Surrogate-model predictions

estimated hybrid DFT (HSE06) gives interstitial chlorine next to interstitial vanadium in 2H-WSe₂ (remark: shallow levels aren't counted) a donor level (0/+1) above Ev of 1.07 eV.

ML-hybrid DFT (HSE06) predicts that carbon on the oxygen site next to interstitial lithium (C_{O}–Liᵢ) in low quartz (SiO₂) (remark: shallow levels aren't counted) has a triple donor level (+2/+3) above Ev of 1.06 eV.

ML-estimated hybrid DFT (HSE06) predicts that scandium on the gallium site next to interstitial nitrogen (Sc_{Ga}–Nᵢ) in β-Ga₂O₃ (remark: shallow levels aren't counted) has an acceptor level (−1/0) above Ev of 2.69 eV.

ML-hybrid DFT (HSE06) predicts that cadmium on the hafnium site next to a silicon self-interstitial (Cd_{Hf}–Siᵢ) in zircon-type HfSiO₄ has a binding energy (positive if bound) for neutral defects of 10.37 eV.

surrogate hybrid DFT (HSE06) gives boron on the tungsten site next to niobium on the tungsten site (BW–NbW) in 2H-WS₂ (P6₃/mmc) (remark: shallow levels aren't counted) an acceptor level (−1/0) above Ev of 0.12 eV.

surrogate hybrid DFT (HSE06) predicts that P on Hf's site next to a vacancy of O in monoclinic HfO2 (P21/c) has a binding energy (positive if bound) for Fermi level at the conduction band minimum of 1.64 eV.

ML-estimated hybrid DFT (HSE06) predicts that nitrogen on the tellurium site next to nitrogen on the tellurium site (NTe–NTe) in CdTe has a binding energy (positive if bound) for Fermi level in the middle of the gap of -0.34 eV.

surrogate DFT (r2SCAN) gives interstitial rhenium diffusion in Si (charge state +2) a migration barrier of 1.23 eV.

estimated DFT (r2SCAN) predicts that interstitial ruthenium diffusion in θ-Al₂O₃ (C2/m) (charge state +2) has a migration barrier of 1.4 eV.

ML-predicted hybrid DFT (HSE06) gives antimony on the silicon site next to scandium on the silicon site (SbSi–ScSi) in 4H-SiC (P6₃mc) a binding energy (positive if bound) for neutral defects of 3.01 eV.

surrogate hybrid DFT (HSE06) gives boron on the germanium site next to interstitial lithium (B_{Ge}–Liᵢ) in zincblende SiGe (chemically ordered alloy) a binding energy (positive if bound) for neutral defects of 1.39 eV.

ML-estimated hybrid DFT (HSE06) predicts that scandium on the titanium site next to tellurium on the oxygen site (ScTi–TeO) in tetragonal TiSrO₃ has a binding energy (positive if bound) for Sc_{Ti}⁻¹ + Te_{O}⁺⁶ → (Sc_{Ti}-Te_{O})⁺⁵ of 0.51 eV.

ML-DFT (r2SCAN) predicts that V_{O}-mediated Se_{O} diffusion in MgO (charge state 0) has a migration barrier of 4.91 eV.

surrogate hybrid DFT (HSE06) gives F on O's site next to P on O's site in rutile SnO2 (P42/mnm) (remark: shallow levels aren't counted) a donor level (0/+1) above Ev of 1.75 eV.

surrogate DFT (r2SCAN) predicts that V_{O}-mediated Se_{O} diffusion in tetragonal ZrO₂ (P4₂/nmc) (charge state +2) has a migration barrier of 1.84 eV.

ML-estimated hybrid DFT (HSE06) gives Al on C's site next to Sr on C's site in C (Fd-3m) a binding energy (positive if bound) for Al_{C}⁻¹ + Sr_{C}⁻¹ → (Al_{C}-Sr_{C})⁻² of 0.85 eV.